Estimated by a model fitted to DFT

Calculations on a film of WC(11-20) on TbMg(100) with surrogate r2SCAN+rVV10 yield a work of separation of 3.51 J/m². Calculations on a film of NbIr3(110) on ErNiSb(110) with surrogate r2SCAN+rVV10 (remark: this method failed a lab check: work of separation) yield a work of separation of 3.64 J/m². Calculations on Cmmm Ta5B6(010) on P4/mmm TlAlF4(001) with surrogate r2SCAN+rVV10 (remark: this method failed a lab check: work of separation) yield a work of separation of 0.44 J/m². With surrogate r2SCAN+rVV10, we obtain for CuAu(101) on ZrC(110) (rock salt structure) (remark: this method has passed no lab check, and failed one on pairs that react) a work of separation of 3.49 J/m². With surrogate r2SCAN+rVV10, we obtain for a film of GaAs(110) on Cs2Se3(010) a work of separation of 0.25 J/m². Calculations on Ta-terminated ε-TaN-structured TaN(0001) covered by Ba(110) with surrogate r2SCAN+rVV10 (remark: this method has passed no lab check, and failed one on pairs that react) yield a work of separation of 2.62 J/m². With surrogate r2SCAN+rVV10, we obtain for TaC(110) covered by V(110) (remark: this method has passed no lab check, and failed one on pairs that react) a work of separation of 5.59 J/m². Calculations on a film of TiSi2(010) [Cmcm] on tetragonal YSi2(101) with surrogate r2SCAN+rVV10 yield a work of separation of 2.51 J/m².